Formula; Space group; Case; Method; Remark; Result
BaHfS3; R-3c; Hf on Ba's site, in the growth that favours it most; ML-r²SCAN+rVV10 with HSE06 band edges; further charges may be stable; defect formation energy E^f for a mid-gap Fermi level -0.09 eV
ZnO/Al0.125Ga0.875N, strained to In0.0625Ga0.9375N (0001); -; -; ML-HSE06+SOC; this method failed a lab check; valence band offset Ev(ZnO) − Ev(Al0.125Ga0.875N) 0.15 eV
amorphous Si59Nb27Sr14 oxide; -; -; ML-r²SCAN+rVV10; a learned potential made the glass; mass density ρm 3.21 g/cm³
crystalline Hf3SiC4 on amorphous Al2O3; -; -; ML-r2SCAN; "a learned potential made the glass; this method failed a lab check"; effective work function (EWF) 4.37 eV
CoAl(110) on GeO2(100) (rutile structure); -; -; ML-r²SCAN+rVV10 with HSE06 band edges; -; Schottky barrier to the conduction band 0.13 eV
cubic Rb2PtCl6(111) contacted by tetragonal W5Si3(100), coincidence cell 2; -; -; ML-r²SCAN+rVV10 with HSE06 band edges; this method failed a lab check; Schottky barrier to the conduction band 0.56 eV
Cr2GaC; R3m; (11-20) surface; ML-r2SCAN; -; surface energy γ 2.03 J m-2
Ac2 La1 Na3 Te6; C2/m, no. 12; -; ML-r²SCAN+rVV10; -; bulk modulus B 29.4 GPa
Ga3Au on amorphous ZrO2; -; -; ML-r2SCAN; a learned potential made the glass; unrelaxed work of separation 0.88 J m-2
B1 Pa1 S4; Cmm2, no. 35; -; ML-HSE06; -; predicted bandgap energy 1.94 eV
Ga1 O6 Sc3; P6_3/mcm, no. 193; (10-10) surface plane, from the bulk band edges; ML-HSE06; -; ionization potential 6.85 eV
Cd1 La2 Zn5; I4/mmm, no. 139; -; ML-r²SCAN+rVV10; -; predicted bandgap energy 0.00 eV
As1 Bi1 Se3; P2_1/m, no. 11; (10-1) surface plane; ML-r²SCAN+rVV10; -; ionization potential 5.40 eV
Ga1 Ho3 N1; Pm, no. 6; -; ML-r2SCAN; -; intraband plasma frequency 2.52 eV
Al3 Mg8 P5 Sb14 Si8; I-42d, no. 122; -; ML-r²SCAN+rVV10; -; formation enthalpy -0.22 eV per atom
Ca3V on amorphous Al2O3; -; -; ML-r2SCAN; "a learned potential made the glass; this method failed a lab check"; effective work function (EWF) 3.29 eV
HfAl3/CdSe(0001) interface; -; -; ML-r2SCAN; -; specific interfacial energy 0.48 J m-2
cubic LiI(100) on top of monoclinic MnPS3(001); -; -; ML-r²SCAN+rVV10 with HSE06 band edges; -; valence band offset Ev(LiI) − Ev(MnPS3) 0.60 eV
CoSi2(111)/PbI2 monolayer; -; -; ML-r²SCAN+rVV10; -; unrelaxed work of separation W_sep 0.25 J m-2
Sb0.5As0.28Te0.19Se0.03 glass; -; -; ML-r²SCAN+D3; a learned potential made the glass; formation energy 0.02 eV per atom
Sr3Ag4Si4; Immm; (100) surface; ML-r2SCAN; -; vacuum work function 3.55 eV
cubic Li3NbO4(100)/monoclinic Ir4Si5(001) stack; -; -; ML-r²SCAN+rVV10; this method failed a lab check; work of separation per unit area 1.42 J m-2
tetragonal Cu2CdSnTe4(101) contacted by cubic Cu(111), coincidence cell 3; -; -; ML-r²SCAN+rVV10 with HSE06 band edges; this method failed a lab check; Schottky barrier to the conduction band 0.19 eV
Al1 Pt1 S1 Sc2; P4/nmm, no. 129; -; ML-r2SCAN; -; formation enthalpy -1.44 eV per atom